{"formula": "amorphous Al₂O₃–PdTa interface", "xc": "ML-r2SCAN meta-GGA", "remark": "a learned potential made the glass; this method failed a lab check", "effective work function [eV]": 4.27}
{"formula": "Mg₆CdZnO₈", "sg": "P4/mmm", "xc": "ML-r2SCAN meta-GGA", "static dielectric constant": 14.2}
{"formula": "Sc₄As₃Se", "sg": "Cmmm", "xc": "ML-r2SCAN meta-GGA", "predicted band gap [eV]": 0.00}
{"formula": "GaInO₃", "sg": "Pna2₁", "xc": "ML-r2SCAN meta-GGA", "mean lattice thermal conductivity with one isotope of each element at 300 K by the Boltzmann equation in r2SCAN [W/(m K)]": 2.66}
{"formula": "junction between AgTaO₃ and KNbO₃, strained to PrScO₃ (001)", "xc": "an ML model of a dielectric-dependent hybrid + spin-orbit coupling", "remark": "this method failed a lab check", "hole barrier from the first layer into the second [eV]": 0.36}
{"formula": "tetragonal HfO₂(100) grown on cubic Ge(100), coincidence cell 2", "xc": "ML-r2SCAN+rVV10 with HSE06 band edges", "valence offset (film less substrate) [eV]": -4.32}
{"formula": "HfSiS/1L WSe₂ junction", "xc": "ML-r2SCAN+rVV10 with HSE06 band edges", "remark": "this method failed a lab check", "electron barrier [eV]": 1.27}
{"formula": "junction between In₀.₈₁₂₅Ga₀.₁₈₇₅As and Hg₀.₅₆₂₅Cd₀.₄₃₇₅S₀.₅₆₂₅Se₀.₄₃₇₅, strained to InAs (110)", "xc": "ML-HSE06 + spin-orbit coupling", "remark": "this method failed a lab check", "hole barrier from the first layer into the second [eV]": 0.59}
{"formula": "bismuth vanadate (BiVO₄)", "sg": "P2₁/m", "case": "(101) face, from the bulk band edges", "xc": "ML-r2SCAN meta-GGA", "ionization potential [eV]": 6.61}
{"formula": "amorphous Hf₀.₉La₀.₁O₁.₉₅ on top of In₂AsP", "xc": "ML-r2SCAN with hybrid band edges", "remark": "a learned potential made the glass; this method failed a lab check", "electron barrier [eV]": 3.03}
{"formula": "amorphous silicon lanthanum magnesium oxynitride (La/(Si+La+Mg) = 0.34, Mg/(Si+La+Mg) = 0.1, N/(N+O) = 0.55)", "xc": "ML-r2SCAN+rVV10", "remark": "a learned potential made the glass", "formation energy [eV/atom]": -2.21}
{"formula": "cubic CsF(100) grown on orthorhombic RuAs₂(101)", "xc": "ML-r2SCAN+rVV10 with HSE06 band edges", "valence offset (film less substrate) [eV]": -3.35}
{"formula": "junction between ZnTe and In₀.₈₁₂₅Al₀.₁₈₇₅As, strained to InAs (110)", "xc": "ML-HSE06 + spin-orbit coupling", "remark": "this method failed a lab check", "electron barrier from the first layer into the second [eV]": -1.40}
{"formula": "Tl₂Ca₃Cl₈", "sg": "R-3m", "xc": "ML-r2SCAN meta-GGA", "bulk modulus [GPa]": 16.0}
{"formula": "junction between In₀.₅₆₂₅Al₀.₄₃₇₅P and Al₀.₅Ga₀.₅As₀.₃₁₂₅Sb₀.₆₈₇₅, strained to InP (001)", "xc": "ML-HSE06 + spin-orbit coupling", "remark": "this method failed a lab check", "electron barrier from the first layer into the second [eV]": 0.36}
{"formula": "zinc chloride (ZnCl₂)", "sg": "I4₁/amd", "xc": "ML-r2SCAN meta-GGA", "remark": "without LO-TO splitting", "highest zone-center phonon [cm-1]": 311}